Predictions of a model fitted to DFT (not first-principles results)

## NbTi2Si(001) [No. 63]
ML-PBEsol results
surface energy σ: 2.46 J m-2

## a-Si0.74La0.11Al0.09P0.06Ox
ML-r2SCAN+rVV10 results
remark: a learned potential made the glass
formation energy per atom: -3.05 eV atom⁻¹

## NiS2O7 [No. 14]
ML-r2SCAN+U results
estimated band gap: 4.41 eV

## amorphous Al63La29Ti8 oxynitride with 40% N
an ML model of a learned potential results
mass per unit volume: 4.34 g/cc

## VHgAgO4 [No. 74]
ML-r2SCAN results
formation energy per atom: -1.42 eV atom⁻¹

## LuTe3 in bilayer form
ML-r2SCAN+rVV10 results
remark: this method failed a lab check
work of separation: 0.391 J m-2

## HfZn2 on AlGaN2(10-10)
ML-r2SCAN with HSE06 band edges results
remark: this method failed a lab check
n-type Schottky barrier: 1.36 eV

## NbMg5C3(101) [No. 12]
ML-r2SCAN results
work function Φ: 3.53 eV

## Bi5Ga2Ca4 [No. 10]
ML-r2SCAN+rVV10 results
plasma frequency ωp: 4.46 eV

## Y5SbTe4(150) [No. 71]
ML-r2SCAN results
surface energy σ: 0.49 J m-2

## gallium in silver at 750 K
ML-r2SCAN results
ΔG_seg at grain boundaries: -0.19 eV

## PbCa2F6 [No. 174]
ML-r2SCAN results
formation energy per atom: -3.65 eV atom⁻¹

## Ca8SrSb6 [No. 148]
ML-r2SCAN+rVV10 results
electron effective mass m*: 0.95 m0

## sodium lithium carbonate(10-3) [No. 1]
ML-r2SCAN results
surface energy σ: 0.48 J m-2

## ZnMg2(001) [No. 62]
ML-r2SCAN results
surface energy σ: 0.79 J m-2

## Sm2O2Se(01-11) [P-3m1]/Ge(100) [Fd-3m], lattice match 2
ML-r2SCAN+rVV10 with HSE06 band edges results
remark: 4f levels left out
hole barrier from Sm2O2Se into Ge: -1.87 eV

## Al2O3–Y3Mo interface
ML-r2SCAN results
remark: a learned potential made the glass
work of adhesion Wad for rigid separation: 3.57 J m-2

## Ge(001)–Zr3Si2 interface
ML-r2SCAN with HSE06 band edges results
remark: this method failed a lab check
n-type Schottky barrier: 0.47 eV

## K2Co(HPO3)2·2H2O [No. 12]
ML-r2SCAN+U results
estimated band gap: 3.83 eV

## LaScN2 [No. 6]
ML-r2SCAN results
formation energy per atom: -1.74 eV atom⁻¹

## Be0.9Ga0.1O1.05 deposited on Ga2AsP
ML-r2SCAN with hybrid band edges results
remark: a learned potential made the glass; this method failed a lab check
electron barrier height: 2.30 eV

## ZnCuAgSiTe4 [No. 82], lithium dopant on a zinc site
ML-r2SCAN+rVV10 with HSE06 band edges results
remark: further charges may be stable
(0/1-) thermodynamic transition level above the valence band edge: 0.04 eV

## K4Rb2U6Ti3S18 [I-4m2]
ML-r2SCAN+rVV10 results
plasma frequency ωp: 0.50 eV

## ZnSrAs2O7 [No. 2], zinc self-interstitial, in the growth that favours it most
ML-r2SCAN with HSE06 band edges results
remark: further charges may be stable
defect formation energy E^f for a mid-gap Fermi level: 1.41 eV